At the ML-r2SCAN+rVV10 level, silicon zinc boron oxynitride glass (Zn/(Si+Zn+B) = 0.28, B/(Si+Zn+B) = 0.11, N/(N+O) = 0.79) (remark: a learned potential made the glass) shows a density ρ of 3.41 g cm⁻³.
According to ML-r2SCAN+rVV10, La$_{0.83}$Nb$_{0.17}$O$_{1.67}$ glass (remark: a learned potential made the glass) has a density ρ of 6.04 g cm⁻³.
According to ML-r2SCAN+rVV10, amorphous Ta51Mg47W2 oxide (remark: a learned potential made the glass) has a density ρ of 6.48 g cm⁻³.
At the ML-r2SCAN+rVV10 level, amorphous Si61Nb39 oxynitride with 56% N (remark: a learned potential made the glass) shows a density ρ of 3.88 g cm⁻³.
According to ML-r2SCAN+rVV10, Sc$_{0.53}$Hf$_{0.29}$Ti$_{0.12}$Si$_{0.06}$O$_{1.735}$ glass (remark: a learned potential made the glass) has a density ρ of 5.59 g cm⁻³.
At the ML-r2SCAN+rVV10 level, Sn$_{0.74}$Ge$_{0.26}$O$_{2}$ glass (remark: a learned potential made the glass) shows a density ρ of 6.00 g cm⁻³.
At the ML-r2SCAN+rVV10 level, silicon strontium indium scandium oxynitride glass (Sr/(Si+Sr+In+Sc) = 0.23, In/(Si+Sr+In+Sc) = 0.16, Sc/(Si+Sr+In+Sc) = 0.04, N/(N+O) = 0.41) (remark: a learned potential made the glass) shows a density ρ of 3.92 g cm⁻³.
According to ML-r²SCAN, Ti$_{0.5}$Ta$_{0.36}$Zr$_{0.14}$ glass (remark: a learned potential made the glass) has a density ρ of 9.08 g cm⁻³.
At the ML-r2SCAN+rVV10 level, amorphous Te55Si41Nb4 oxide (remark: a learned potential made the glass) shows a density ρ of 4.35 g cm⁻³.
At the ML-r2SCAN+rVV10 level, Hf$_{0.47}$Zr$_{0.38}$Al$_{0.15}$O$_{1.925}$ glass (remark: a learned potential made the glass) shows a density ρ of 7.19 g cm⁻³.
According to ML-r2SCAN+rVV10, amorphous Zn61Co20Ge16Al3 oxide (remark: a learned potential made the glass) has a density ρ of 5.24 g cm⁻³.
According to ML-r2SCAN+rVV10, In$_{0.15}$Ge$_{0.43}$Se$_{0.42}$ glass (remark: a learned potential made the glass) has a density ρ of 5.21 g cm⁻³.
According to ML-r2SCAN+rVV10, amorphous Si71Na29 oxide (remark: a learned potential made the glass) has a density ρ of 2.31 g cm⁻³.
According to ML-r2SCAN+rVV10, Si$_{0.77}$Ga$_{0.23}$O$_{1.89}$ glass (remark: a learned potential made the glass) has a density ρ of 2.64 g cm⁻³.
According to ML-r2SCAN+rVV10, Ti$_{0.19}$Sn$_{0.04}$Se$_{0.77}$ glass (remark: a learned potential made the glass) has a density ρ of 4.41 g cm⁻³.
According to ML-r2SCAN+rVV10, Si$_{0.61}$P$_{0.17}$La$_{0.14}$Ca$_{0.08}$O$_{1.935}$ glass (remark: a learned potential made the glass) has a density ρ of 3.01 g cm⁻³.
According to ML-r2SCAN+rVV10, amorphous Sn72In22S6 oxide (remark: a learned potential made the glass) has a density ρ of 6.42 g cm⁻³.
According to ML-r2SCAN+rVV10, amorphous Zn72Ga16Lu8Ge4 oxide (remark: a learned potential made the glass) has a density ρ of 5.86 g cm⁻³.
At the ML-r2SCAN+rVV10 level, La$_{0.53}$Ga$_{0.37}$Ba$_{0.1}$O$_{1.45}$ glass (remark: a learned potential made the glass) shows a density ρ of 5.77 g cm⁻³.
According to ML-r2SCAN+rVV10, Si$_{0.54}$Zr$_{0.3}$Mg$_{0.16}$O$_{1.84}$ glass (remark: a learned potential made the glass) has a density ρ of 3.37 g cm⁻³.
According to ML-r²SCAN, Ca$_{0.44}$Cu$_{0.3}$Ti$_{0.26}$ glass (remark: a learned potential made the glass) has a density ρ of 3.13 g cm⁻³.
At the ML-r²SCAN level, amorphous Ni76Ta14P10 (remark: a learned potential made the glass) shows a density ρ of 10.45 g cm⁻³.
According to ML-r2SCAN+rVV10, amorphous Hf87P13 oxide (remark: a learned potential made the glass) has a density ρ of 8.38 g cm⁻³.
At the ML-r2SCAN+rVV10 level, Ag$_{0.41}$Si$_{0.07}$Te$_{0.52}$ glass (remark: a learned potential made the glass) shows a density ρ of 6.83 g cm⁻³.
At the ML-r2SCAN+rVV10 level, Si$_{0.11}$Sb$_{0.5}$S$_{0.39}$ glass (remark: a learned potential made the glass) shows a density ρ of 4.31 g cm⁻³.
At the ML-r2SCAN+rVV10 level, silicon boron aluminum oxynitride glass (B/(Si+B+Al) = 0.27, Al/(Si+B+Al) = 0.11, N/(N+O) = 0.14) (remark: a learned potential made the glass) shows a density ρ of 2.25 g cm⁻³.
At the ML-r2SCAN+rVV10 level, amorphous Al36Hf34La19Y11 oxide (remark: a learned potential made the glass) shows a density ρ of 6.39 g cm⁻³.
According to ML-r2SCAN+rVV10, Si$_{0.2}$Sb$_{0.49}$Se$_{0.31}$ glass (remark: a learned potential made the glass) has a density ρ of 4.87 g cm⁻³.
At the ML-r2SCAN+rVV10 level, Si$_{0.49}$P$_{0.27}$La$_{0.24}$O$_{2.015}$ glass (remark: a learned potential made the glass) shows a density ρ of 3.41 g cm⁻³.
According to ML-r2SCAN+rVV10, amorphous Ni58Ti42 oxide (remark: a learned potential made the glass) has a density ρ of 4.78 g cm⁻³.
At the ML-r²SCAN level, Fe$_{0.44}$Zr$_{0.25}$Si$_{0.24}$B$_{0.07}$ glass (remark: a learned potential made the glass) shows a density ρ of 6.38 g cm⁻³.
According to ML-r2SCAN+rVV10, P$_{0.67}$Al$_{0.33}$O$_{2.17}$ glass (remark: a learned potential made the glass) has a density ρ of 2.47 g cm⁻³.